Approximate values: calculated results with some random noise added.

The approximate hybrid DFT (HSE06) prediction for the E$_b$ (energy cost of separating the pair) for neutral defects of N on the O site neighboring Zn on the Sn site in rutile tin(IV) oxide is about 1.5 eV.
Question: For O-vacancy-assisted migration of O-site C in α-quartz germanium(IV) oxide (P3$_1$21, trigonal, 2- charge state), what is the 3D migration energy E$_m$ (upper bound) in approximate DFT (r2SCAN)? Answer: 2.95 eV.
Using approximate hybrid DFT (HSE06), we find that the E$_b$ (energy cost of separating the pair) for neutral defects for Sr on the Hf site neighboring interstitial H in ferroelectric orthorhombic hafnium(IV) oxide is 4.9 eV.
Our approximate hybrid DFT (HSE06) estimate of the E$_b$ (energy cost of separating the pair) for neutral defects for Al on Zn's site next to Sn on Zn's site in wurtzite ZnO (P63mc) is about 0.25 eV.
Next is the junction between β-Al$_{0.25}$Ga$_{1.75}$O$_3$ and β-Ga$_2$O$_3$ (substrate: β-In$_{0.25}$Ga$_{1.75}$O$_3$(001)), where approximate dielectric-dependent hybrid + spin-orbit coupling puts the CBO (β-Ga$_2$O$_3$ − β-Al$_{0.25}$Ga$_{1.75}$O$_3$) at about -0.2 eV.
The approximate HSE06 (Ansatz, unrelaxed, k points: 2, spin orbit: False) change in electron Schottky barrier height for sample 23 of the junction between amorphous Ti$_{0.50}$Si$_{0.50}$ and the underlying Si with one Sb atom in an interstice of the film (site 1, coordination shell of 4 Ti and 5 Si) is about -0.3 eV.
The short answer is that the approximate r2SCAN+rVV10 with HSE06 band edges CBO (HfO$_2$ − NaMgF$_3$) for P42/nmc HfO2(100) on Pnma NaMgF3(010) is about -1.08 eV.
Applied to Ga on the Cd site neighboring a Te-site vacancy in zinc-blende cadmium(II) telluride, approximate hybrid DFT (HSE06) gives the E$_b$ (energy cost of separating the pair) for Fermi level at the valence band maximum as -0.4 eV.
The segregation energy relative to bulk silicon obtained with approximate DFT (r2SCAN) for Sb in place of Ge or Si at the interface of Si0.5Ge0.5 on Si(001) (0.84×10¹⁴ per cm²) (remark: the alloy is an ordered stand-in) is about 0.0 eV.
Question: For Ga-vacancy-assisted migration of Ga-site B in zinc-blende gallium(III) antimonide (F$\bar{4}$3m, cubic, 3- charge state), what is the ΔE$_m$ for 3D migration in approximate hybrid DFT (HSE06)? Answer: 3.1 eV.
Note that the approximate r2SCAN with HSE06 band edges p-SBH for Fe on N-terminated diamond(001) (remark: this method failed its lab check) is 2.18 eV.
Going by approximate hybrid DFT (HSE06), the partitioning energy (bulk Ge minus bulk Si) for boron substituted for germanium or silicon at the interface of Ge grown on Si(111) (1.95 × 10¹⁴ atoms per square centimeter) should be about -0.8 eV.
With approximate r2SCAN+rVV10 with HSE06 band edges, the CBO (SbI$_3$ − In$_2$Se$_3$-tet) for a SbI$_3$/In2Se3-tet heterobilayer is -0.24 eV.
Approximate DFT (r2SCAN) 3D migration energy E$_m$ (upper bound) for interstitial Ar diffusion in θ-aluminum(III) oxide (C2/m, monoclinic, neutral charge state): 2.82 eV.
Based on approximate hybrid DFT (HSE06), the E$_b$ (energy cost of separating the pair) for neutral defects for a B-site vacancy neighboring interstitial H in h-boron nitride (P6$_3$/mmc, hexagonal) (remark: v_B can rearrange into a lower defect) is estimated at about 6.04 eV.
If you need the energy of the substitutional solute in the first atomic layer on the Si side, relative to the primary interface site for bismuth substituted for germanium or silicon at the interface of Ge grown on Si(111) (1.95 × 10¹⁴ atoms per square centimeter), approximate hybrid DFT (HSE06) gives about 0.07 eV.
Applied to YOBr on MoSi2N4 (remark: this method failed a lab check: barrier for holes), approximate r2SCAN+rVV10 with HSE06 band edges gives the VBO (MoSi$_2$N$_4$ − YOBr) as 1.94 eV.
Note on Si-vacancy-assisted migration of Si-site Al in 4H-carborundum (P6$_3$mc, hexagonal, 1- charge state, unpaired electrons: 2): barrier to migration along the (0 0 1) plane with approximate DFT (r2SCAN) is 4.56 eV.
